| compound | symmetry | case | method | remark | result |
|---|---|---|---|---|---|
| junction between Y0.5La0.5ScO3 and Ba0.5Sr0.5Zr0.25Ti0.75O3 grown on Ba0.5Ca0.5Zr0.5Hf0.5O3(001) | - | - | an ML model of a dielectric-dependent hybrid+SOC | this method failed a lab check | hole barrier from the first layer into the second -0.2 eV |
| Y6AgS4 | Cmcm | (011) slab | ML-DFT-r2SCAN | - | work function 3.0 eV |
| LuSi/β-Ga2O3(001) Schottky contact | - | - | ML-r²SCAN with HSE06 band edges | this method failed a lab check | electron barrier -0.1 eV |
| monolayer SnSe2 on TiC(100) | - | - | ML-r²SCAN+rVV10 | - | unrelaxed work of separation 0.6 J/m² |
| NSiP | P63mc | - | ML-r²SCAN+rVV10, quasi-harmonic to first order | - | mean linear thermal expansion at 300 K by r2SCAN 4 10⁻⁶/K |
| Mn2InW4O16 | P4/mmm | (113) slab | ML-RPBE | - | adsorption energy of H by RPBE -0.8 eV |
| ScSeS | P-1 | (011) slab | ML-DFT-r2SCAN | - | ionization potential 6.1 eV |
| Ta5MoMn4 | P4/mmm | (110) slab | ML-DFT-r2SCAN | - | adsorption energy of CO by r2SCAN -2.8 eV |
| Mg(VO)2(AsO4)2 | C2/m | - | ML-r²SCAN+U and HSE06 | - | static permittivity 9 |
| Y4CuTe | P4mm | - | ML-DFT-r2SCAN | - | predicted band gap 0.0 eV |
| non-crystalline Fe59Ta3B32C6 (at.%) | - | - | ML-DFT-r2SCAN | a learned potential made the glass | density 7.5 g/cm³ |
| Pt(100)/ML ZrNCl contact | - | - | ML-r²SCAN+rVV10 with HSE06 band edges | this method failed a lab check | electron barrier 0.5 eV |
| Ca2InThTe4 | I4/mmm | (100) surface | ML-r²SCAN+rVV10 | - | surface energy 0.5 J/m² |
| BL MoNiHfO6 | - | - | ML-r²SCAN+rVV10 | this method failed a lab check | work of separation 0.43 J/m² |
| LaCd4Ti2NbO12 | P-1 | - | ML-r²SCAN+U | - | predicted band gap 2.8 eV |
| Ca6Si4C4O7 | Fdd2 | - | ML-DFT-PBEsol | - | predicted band gap 1.9 eV |
| tetragonal Sn(110) grown on monoclinic Sb2AsS2(20-1) | - | - | ML-r²SCAN+rVV10 | this method failed a lab check | work of separation 0.5 J/m² |
| amorphous Al69Hf21Si10 oxynitride with 50% N | - | - | ML-r²SCAN+rVV10 | a learned potential made the glass | Young's modulus 182 GPa |
| ZrGe2O6 | C2/c | (100) surface, from the bulk band edges | ML-DFT-HSE06 | - | ionization potential 9.4 eV |
| monolayer ZrS3 on ZrSiSe | - | - | ML-r²SCAN+rVV10 | - | unrelaxed work of separation 0.3 J/m² |
| In3N2O2F11 | P-1 | (001) surface | ML-r²SCAN+rVV10 | - | ionization potential 8.1 eV |
| tetragonal LaOF(001) contacted by cubic ZrRu(100) | - | - | ML-r²SCAN+rVV10 with HSE06 band edges | this method failed a lab check | electron barrier 2.6 eV |
| junction between PbTiO3 and YInO3 grown on SrTiO3(001) | - | - | an ML model of a dielectric-dependent hybrid+SOC | this method failed a lab check | electron barrier from the first layer into the second 1.6 eV |
| H4C9I2BrN | P-1 | carbon vacancy | ML-r²SCAN with HSE06 band edges | further charges may be stable | transition level above valence band (0/-1) 2.4 eV |